Surrogate-model predictions for real and hypothetical materials (not calculations).

* Pt6Al8HfNa2 in P-4: ML-r2SCAN E_coh per atom 5.06 eV atom⁻¹
* FeMnN in Pnma: ML-r2SCAN E_coh per atom 4.45 eV atom⁻¹